Surrogate-model predictions

| Crystal | Theory | Remark | Work of separation [J/m²] |
|---|---|---|---|
| Pm-3m ThRh3(110) on Im-3m Cr(100) | ML-predicted r2SCAN+rVV10 | - | 5 |
| tetragonal ZnSiAs$_{2}$(110) on top of antifluorite Na$_{2}$O(110) | ML-predicted r2SCAN+rVV10 | - | 1.7 |
| tetragonal Zr$_{3}$Ge(100) on top of cubic RuS$_{2}$(100) | ML-predicted r2SCAN+rVV10 | this method failed a lab check: work of separation | 3.7 |
| Fm-3m ThGe(100) on Fm-3m ZrO2(111) | ML-predicted r2SCAN+rVV10 | this method failed a lab check: work of separation | 1.1 |
| rhombohedral NiS(11$\bar{2}$0) on top of β′-NbRu(101) | ML-predicted r2SCAN+rVV10 | - | 3.2 |
| rhombohedral PdCoO$_{2}$(01$\bar{1}$2) on top of orthorhombic W$_{2}$C(010) | ML-predicted r2SCAN+rVV10 | - | 3.4 |
| Ibam V6Si5(010) on Pnma BaSi2O5(100) | ML-predicted r2SCAN+rVV10 | this method failed a lab check: work of separation | 1 |
| I4/mcm SrS2(001) on Pa-3 ZnSe2(100) | ML-predicted r2SCAN+rVV10 | - | 0.7 |
| hexagonal BeO(0001)B on top of rhombohedral MgB$_{9}$N(0001) | ML-predicted r2SCAN+rVV10 | - | 2 |
| Ce(111) on an orthorhombic perovskite-structured NaTaO$_{3}$(120) substrate | ML-predicted r2SCAN+rVV10 | this method failed a lab check: a work of adhesion's change between two substrates | 1.9 |
| I4/m Zr5Te4(110) on Cmcm Ta3N5(001) | ML-predicted r2SCAN+rVV10 | this method failed a lab check: work of separation | 1.6 |
| cubic GaAs(100) on top of cubic AlP(111)A | ML-predicted r2SCAN+rVV10 | - | 1.2 |
| trigonal Ge$_{2}$Sb$_{2}$Te$_{5}$(0001) on top of orthorhombic AlO$_{2}$H(100) | ML-predicted r2SCAN+rVV10 | - | 0.2 |
| hexagonal Ti(10$\bar{1}$0) on top of cubic Ge(100) | ML-predicted r2SCAN+rVV10 | this method failed a lab check: work of separation | 3.6 |
| CsCl-type TmTl(111) on top of cubic LuMg(110) | ML-predicted r2SCAN+rVV10 | - | 2 |
| rhombohedral NdAlO$_{3}$(10$\bar{1}$1) on top of trigonal MgO$_{2}$H$_{2}$(0001) | ML-predicted r2SCAN+rVV10 | - | 0.8 |
| Pm-3m CuAu3(110) on I4/mmm In(110) | ML-predicted r2SCAN+rVV10 | - | 2.3 |
| Pbcn FeAl3Si2(001) on Pm-3m NiAl(110) | ML-predicted r2SCAN+rVV10 | - | 2.7 |
| Ru(0001) on a valentinite-structured Sb$_{2}$O$_{3}$(100) substrate | ML-predicted r2SCAN+rVV10 | this method failed a lab check: a work of adhesion's change between two substrates | 0.8 |
| P4/mbm RbAlF4(001) on Pca21 HfO2(100) | ML-predicted r2SCAN+rVV10 | - | 0.2 |
| hexagonal VP(10$\bar{1}$0) on top of rock-salt InTe(111) | ML-predicted r2SCAN+rVV10 | - | 1.1 |
| cubic BaMoO$_{3}$(110) on top of cubic ZrC(100) | ML-predicted r2SCAN+rVV10 | - | 1.5 |
| cubic Pd$_{3}$Sn(111) on top of antifluorite Na$_{2}$O(110) | ML-predicted r2SCAN+rVV10 | this method failed a lab check: work of separation | 1.1 |
| chalcopyrite MgGeAs$_{2}$(110) on top of 4H-CdBr$_{2}$(0001) [4H polytype] | ML-predicted r2SCAN+rVV10 | - | 0.2 |